Estimates, from a fitted model

# ML-estimated band gap [eV]; ML-estimated modulus of compression [GPa]
nickel tungsten molybdenum oxide (NiW0.95Mo0.05O4), 2.76 175
K2HgSi2Se6, 2.34 20.7
Cs2SnBr0.48Cl5.52 [No. 225], 4.21 10.6
Ag2ZnGe3S8, 2.61 40.0
CeCs2P2S7, 2.47 19.7
RbLuTe2, 2.49 30.7
K2ZnBiS4H, 2.26 23.2
As2SeN2, 1.93 26.2
AgAl0.9Sb0.1Te2, 1.89 41.3
ScBMoO6, 3.63 110
barium sodium copper selenide (Ba2NaCu3Se5), 0.42 42.2
europium vanadium iron oxide (EuV2FeO8), 2.28 93
SiN0.05C0.95 [No. 216], 2.37 211
rubidium potassium scandium chloride (Rb2KScCl6), 5.34 18.5
Cs0.8K1.2ZnTe2, 2.91 17.2
silver cadmium gallium selenide (AgCd2GaSe4), 1.44 51
Eu3SbO7, 3.42 151
Cd2B1.9Ga0.1O5, 3.85 107
Na0.85Tl0.15Nb2PS10, 1.71 23.7
Ga2Mg4Te8Zn, 1.88 35.7
Mg0.27Mn0.73GeN2, 2.72 161
Sr2LuSbSe6, 1.33 47.2
BaV1.94Ti0.06SeO8, 2.30 48.2
zinc iron molybdenum oxide (Zn6Fe2Mo9O27), 1.21 161
SiSe3, 1.80 13.7
GdHTe2O8, 3.49 95
LiBrO3 [No. 198], 5.69 30.7
Cd0.07In0.93Te0.09As0.91, 0.53 57
gadolinium copper nickel oxide (Gd2Cu0.97Ni0.03O4), 1.48 142
Al0.408Lu0.072Ga1.46In0.06O3, 5.23 181
Pr3Si2S7.25Te0.75Br, 2.64 49.7
In0.9Ga0.1As0.9Sb0.1, 0.40 60